Rough figures, taken from calculations and perturbed at random.

If approximate r²SCAN is used for the Ag–vacancy pair moving on the Ta sublattice in cubic Ta (Im-3m, No. 229, bcc), the resulting activation energy of diffusion is 4.2 eV.
Going by approximate r²SCAN, the activation energy of diffusion for the Sn–vacancy pair moving on the Nb sublattice in Nb should be about 3.3 eV.
The predicted activation energy of diffusion for the Mn–vacancy pair moving on the Ta sublattice in cubic Ta (Im-3m, No. 229, bcc), using approximate r²SCAN, is 3.56 eV.
For the activation energy of diffusion for Ni migration by the vacancy mechanism in Ag (Fm-3m, fcc, on Ag's site, paired with a vacancy of Ag), the approximate r²SCAN value is about 2.05 eV.
Approximate r²SCAN | the Ge–vacancy pair moving on the Co sublattice in hexagonal Co (P6_3/mmc, No. 194, hcp) | activation energy of diffusion | about 2.83 eV
In approximate r²SCAN, the activation energy of diffusion associated with Pd migration by the vacancy mechanism in Mo (Im-3m, bcc, on Mo's site, paired with a vacancy of Mo) is 3.8 eV.
The approximate r²SCAN data give the activation energy of diffusion for the Zn–vacancy pair moving on the Ta sublattice in cubic Ta (Im-3m, No. 229, bcc) as about 3.86 eV.
The value we adopt for the approximate r²SCAN activation energy of diffusion of Al migration by the vacancy mechanism in Ir (Fm-3m, fcc, on Ir's site, paired with a vacancy of Ir) is 4.1 eV.
With exchange and correlation described by approximate r²SCAN, the activation energy of diffusion for Au migration by the vacancy mechanism in Ti (P63/mmc, hcp, on Ti's site, paired with a vacancy of Ti) is 3.10 eV.
Estimated activation energy of diffusion for Nb migration by the vacancy mechanism in Pt (Fm-3m, fcc, on Pt's site, paired with a vacancy of Pt) (remark: The lowest form has the vacancy as far from the guest as the definition allows, so they may repel, and be kept together only by the definition) (approximate r²SCAN): 2.9 eV.
Next is the Al–vacancy pair moving on the Cu sublattice in Cu, where approximate r²SCAN puts the activation energy of diffusion at about 1.73 eV.
